Machine-learning estimates, not calculations

formula	theory	remark	result
P3̄m1 Ni₂In₃(101̄0) grown on Fd3̄m Ge(110)	ML-r²SCAN+rVV10	this method failed a lab check: work of separation	ideal work of separation (W_sep) 2.06 J/m²
I4/mmm TiGa₃(112) grown on I4₁/amd SrCu₂O₂(100)	ML-r²SCAN+rVV10	this method failed a lab check: work of separation	ideal work of separation (W_sep) 1.75 J/m²
P6₃/mmc Ti₃Al(101̄0) grown on Pm3̄m Sc₃InN(100)	ML-r²SCAN+rVV10	-	ideal work of separation (W_sep) 3.09 J/m²
film of Hf(0001) on Al-terminated Nb₂AlC(0001) (211 MAX structure)	ML-r²SCAN+rVV10	this method has passed no lab check, and failed one on pairs that react	separation work 3.75 J/m²